| Formula | Space group | Functional | Predicted band gap [eV] |
|---|---|---|---|
| monoclinic S4Se3Sr8 | C2/m | ML-DFT-HSE06 | 0.00 |